# A fitted model's guesses for materials that may not exist

compound & space group & functional & result \\
\hline
TaOs$_3$Ga$_2$C$_2$ & P3m1 & ML-r2SCAN, quasi-harmonic to first order & mean linear thermal expansion at 300 K by r2SCAN 7.0 10⁻⁶/K \\
TlSc$_4$N$_5$ & I4/m & ML-r2SCAN, quasi-harmonic to first order & mean linear thermal expansion at 300 K by r2SCAN 9.9 10⁻⁶/K \\
CrPt & P4/mmm & ML-r2SCAN meta-GGA & mean linear thermal expansion at 300 K 10.6 ppm/K \\
Zr3GaC2 & P63/mmc & ML-r2SCAN meta-GGA & mean linear thermal expansion at 300 K 6.8 ppm/K \\
Fe$_2$Ni & Cmcm & ML-r2SCAN, quasi-harmonic to first order & mean linear thermal expansion at 300 K by r2SCAN 10.8 10⁻⁶/K \\
FeCu3 & Fm-3m & ML-r2SCAN, quasi-harmonic to first order & mean linear thermal expansion at 300 K by r2SCAN 14.7 10⁻⁶/K \\
Mg$_2$MnFeO$_4$ & Im-3m & ML-r2SCAN meta-GGA & mean linear thermal expansion at 300 K 11.4 ppm/K \\
YGeO$_3$ & P4$_1$2$_1$2 & ML-r2SCAN meta-GGA & mean linear thermal expansion at 300 K 5.4 ppm/K \\